| Compound | Space group | Method | Result |
|---|---|---|---|
| Ba2ZnGe2O7 | P-421m | ML-DFT (r2SCAN) | optical permittivity ε_opt 3.14 |
| Pb2ZnSi2O7 | P42/mnm | ML-hybrid DFT (HSE06) | optical permittivity ε_opt 3.63 |
| CaO2 | Pnma | ML-hybrid DFT (HSE06) | optical permittivity ε_opt 2.98 |
| Ra3GdInS6 | I-42d | ML-hybrid DFT (HSE06) | optical permittivity ε_opt 5.09 |
| Rb6Zr3BeSn2S12 | I-4m2 | ML-DFT (r2SCAN) | high-frequency dielectric constant ε_∞ (r2SCAN) 5.81 |
| GaCl2 | P42/mnm | ML-r2SCAN+U and HSE06 | optical permittivity ε_opt 3.52 |
| AgCu3TiTe4 | P-43m | ML-DFT (r2SCAN) | optical permittivity ε_opt 9.4 |
| K2RbAsO6 | Pbcm | ML-DFT (r2SCAN) | optical permittivity ε_opt 2.35 |
| Ca2SnPbO6 | I-4m2 | ML-DFT (r2SCAN) | optical permittivity ε_opt 4.43 |
| Zn2PdGeN4 | Pmn21 | ML-hybrid DFT (HSE06) | optical permittivity ε_opt 7.71 |
| Ba2PtS | R-3m | ML-DFT (r2SCAN) | high-frequency dielectric constant ε_∞ (r2SCAN) 6.99 |
| CaHgTi2O6 | Pmc21 | ML-DFT (r2SCAN) | optical permittivity ε_opt 6.21 |